Estimates for ideal, clean interfaces

| Formula | Method | Remark | Work of separation W<sub>sep</sub> [J/m2] |
|---|---|---|---|
| P63/mmc V2AlC(0001) on Pm-3m ErMg(100) | estimated r2SCAN+rVV10 | - | 3.2 |
| Im-3m Mo(110) on I41/a BaMoO4(112) | estimated r2SCAN+rVV10 | this method failed a lab check: work of separation | 1.3 |
| Mg(0001) grown on Cu<sub>2</sub>GeTe<sub>3</sub>(121) | estimated r2SCAN+rVV10 | - | 1 |
| Cu<sub>2</sub>SnTe<sub>3</sub>(010) grown on TiC(100) | estimated r2SCAN+rVV10 | - | 1.1 |
| PrCd(111) grown on t-ZrO<sub>2</sub>(001) | estimated r2SCAN+rVV10 | this method failed a lab check: work of separation | 1.3 |
| Ag(111) grown on RbHgF<sub>3</sub>(110) | estimated r2SCAN+rVV10 | this method failed a lab check: work of separation | 1.1 |
| Pt(001) deposited on Ti-terminated 211 MAX-structured Ti<sub>2</sub>GaC(0001) | estimated r2SCAN+rVV10 | this method has passed no lab check, and failed one on pairs that react | 6.7 |
| Fd-3m ScNi2(110) on P213 RuSi(110) | estimated r2SCAN+rVV10 | this method failed a lab check: work of separation | 5.1 |
| CuMnAs(100) grown on Sn(100) | estimated r2SCAN+rVV10 | - | 1.5 |
| LaB<sub>6</sub>(111) grown on CuInO<sub>2</sub>(01-12) | estimated r2SCAN+rVV10 | this method failed a lab check: work of separation | 1.2 |
| Pt<sub>3</sub>Te<sub>4</sub>(0001) grown on Dy(10-10) | estimated r2SCAN+rVV10 | - | 2.2 |
| Pd(100) grown on AgScSe<sub>2</sub>(10-12) | estimated r2SCAN+rVV10 | this method failed a lab check: work of separation | 2 |
| YIr<sub>2</sub>(100) grown on TaIr<sub>3</sub>(100) | estimated r2SCAN+rVV10 | - | 5.4 |
| Pt(100) grown on ScAl<sub>3</sub>(111) | estimated r2SCAN+rVV10 | - | 5.2 |
| Co<sub>2</sub>FeAl(111) grown on HoRh(110) | estimated r2SCAN+rVV10 | - | 3.7 |
| ScAlN<sub>2</sub>(010) [wurtzite (10-10)] grown on Bi<sub>2</sub>TeO<sub>5</sub>(100) | estimated r2SCAN+rVV10 | - | 1.2 |
| AgGaS<sub>2</sub>(110) grown on InOF(100) | estimated r2SCAN+rVV10 | - | 1.5 |
| Pm-3m NdZn(111) on P-3m1 Ni2In3(01-11) | estimated r2SCAN+rVV10 | - | 2.3 |
| NbAs(001) grown on RhSi(100) | estimated r2SCAN+rVV10 | - | 4.6 |
| Ta(110) grown on PbS(100) | estimated r2SCAN+rVV10 | this method failed a lab check: work of separation | 3.1 |
| Ta<sub>2</sub>AlC(0001) grown on RuAs<sub>2</sub>(010) | estimated r2SCAN+rVV10 | this method failed a lab check: work of separation | 4.4 |
| P63/mmc Pt2Si3(10-10) on Fm-3m CaS(100) | estimated r2SCAN+rVV10 | this method failed a lab check: work of separation | 0.8 |
| MnPd(101) grown on LuIr<sub>2</sub>(100) | estimated r2SCAN+rVV10 | - | 3.8 |
| Im-3m Fe(100) on P21/c MoO2(10-1) | estimated r2SCAN+rVV10 | - | 2.5 |